Neither calculated nor measured, every value below is a machine-learned model's estimate of what the named method would find. Some random noise has been added.

If you need the relaxed work of separation (cost per unit area of detaching the film, with the impurity on the more favourable face) for nickel monoaluminide (110) in contact with nickel monosilicide (111) (MnP structure) across an interface containing Ti at a coverage of 1/3 ML (remark: this method has passed no lab check, and failed one on pairs that react), ML-estimated r2SCAN+rVV10 gives 3.0 J m-2.
Property: work of separation; system: an overlayer of aluminum(111) on zirconium monosilicide (210) (FeB structure) with 1.1e15 Ti atoms per square centimetre at the buried interface (remark: this method has passed no lab check, and failed one on pairs that react); ML-estimated r2SCAN+rVV10 value: 3.5 J m-2.
The ML-estimated r2SCAN+rVV10 result for the separation energy per unit area (after relaxation, impurity kept on the side that minimizes the energy) of the tungsten(110)/magnesium oxide (001) (rock salt structure) boundary decorated with 13.6 atoms/nm² of B (remark: this method failed a lab check: a work of adhesion's change between two substrates) is 0.7 J m-2.
The predicted relaxed separation work for lead(111) deposited over an amount of Cl equivalent to 0.75 ML on zirconia(-111) (baddeleyite structure) (remark: not checked against measurements), using ML-estimated r²SCAN, is 0.55 J m-2.
The ML-estimated r²SCAN value of the relaxed work of separation for the niobium(110)/N-ended ditantalum nitride (-12-11) (ε-Fe2N structure) boundary decorated with O at 5.9 atoms per nm² (remark: not checked against measurements) is about 2.7 J m-2.
Our ML-estimated r²SCAN estimate of the separation energy per unit area (after relaxation, impurity kept on the side that minimizes the energy) for nickel(001) on SrO-ended strontium titanate (001) (cubic perovskite structure) with an amount of B equivalent to 1/2 ML trapped beneath the film (remark: not checked against measurements) is 2.1 J m-2.
With ML-estimated r²SCAN, the work of separation after relaxation for rhodium(001) on magnesium gallate (001) (spinel structure) with a sheet density of 5.8e14 Zr atoms per cm² where the two meet (remark: not checked against measurements) is 1.7 J m-2.
Evaluating the film-substrate work of separation (including relaxation, with the impurity remaining on the surface where it is more stable) for the vanadium(110)/lanthanum oxyorthosilicate (-101) (X1 oxyorthosilicate structure) stack with 4.1 atoms/nm² of Cl between the layers (remark: not checked against measurements) with ML-estimated r²SCAN gives 0.4 J m-2.
Applied to the CuPd(110)-on-lead fluoride (111) (fluorite structure) interface carrying Ti at a coverage of 2/3 ML (remark: not checked against measurements), ML-estimated r²SCAN gives the interfacial work of separation as about 2.0 J m-2.
